Machine-learning estimates, not calculations

crystal  case  functional  remark  +1/0 charge-state transition energy above the VBM [eV]
monoclinic HfO2  Si on Hf's site next to interstitial Cr  ML-estimated HSE06  shallow levels aren't counted  3.7